Estimated by a model fitted to DFT

| Formula | Theory | Remark | Result |
|---|---|---|---|
| hexagonal NiAs(10-11) deposited on bcc Cr(100) | ML-r²SCAN+rVV10 | - | separation work 3.46 J/m² |
| I4/m Nb5Se4(100) on F-43m AlP(110) | ML-r²SCAN+rVV10 | this method failed a lab check: work of separation | separation work 0.41 J/m² |
| trigonal AlPO4(0001) deposited on rhombohedral MgTiO3(0001) | ML-r²SCAN+rVV10 | - | separation work 2.16 J/m² |
| cubic LaMg(110) deposited on fluorite-type NiSi2(110) | ML-r²SCAN+rVV10 | - | separation work 3.05 J/m² |
| zircon-type HfSiO4(101) deposited on hexagonal InGaO3(10-12) | ML-r²SCAN+rVV10 | - | separation work 1.49 J/m² |
| TiN(001) on B-ended YB2(0001) (aluminium diboride structure) | ML-r²SCAN+rVV10 | this method has passed no lab check, and failed one on pairs that react | ideal work of separation (W_sep) 3.31 J/m² |
| hexagonal ZrB2(10-11) deposited on D03 Fe3Al(110) | ML-r²SCAN+rVV10 | - | separation work 3.91 J/m² |
| fcc Pb(100) deposited on cubic KMgF3(100) | ML-r²SCAN+rVV10 | this method failed a lab check: work of separation | separation work 0.29 J/m² |
| F-43m ZnSe(100) on P4/nmm LiOH(001) | ML-r²SCAN+rVV10 | - | separation work 0.32 J/m² |
| tetragonal MoSi2(101) deposited on cubic Fe(110) | ML-r²SCAN+rVV10 | - | separation work 4.18 J/m² |
| orthorhombic RbO(001) deposited on cubic BAs(110) | ML-r²SCAN+rVV10 | - | separation work 0.35 J/m² |
| monoclinic Ni3Sn4(100) deposited on orthorhombic LiC(101) | ML-r²SCAN+rVV10 | this method failed a lab check: work of separation | separation work 1.45 J/m² |